Calculated results with some random noise added

alpha-quartz SiO2 [P3221], N on O's site next to N on O's site
functional: approximate hybrid DFT (HSE06)
pairing energy for (N_O-N_O) (q = -1) from N_O (q = -1) + N_O (q = 0) (> 0 is attractive): 0.28 eV

cubic B1 N1 [F-43m, No. 216], C_B–C_N pair
functional: approximate hybrid DFT (HSE06)
pairing energy for EF at the VBM (> 0 is attractive): 0.9 eV

HfZrO4 [Pc], Mg on Hf's site next to Y on Hf's site, an ordered alloy
functional: approximate hybrid DFT (HSE06)
remark: Mg_Hf–Y_Hf(-3) can rearrange into a lower defect; Mg_Hf–Y_Hf can rearrange into a lower defect
pairing energy for EF at the CBM (> 0 is attractive): -0.55 eV

diamond cubic Si, Se_Si–O_i pair
functional: approximate hybrid DFT (HSE06)
pairing energy for (Se_Si-O_i) (q = +1) from Se_Si (q = +1) + O_i (q = 0) (> 0 is attractive): 0.34 eV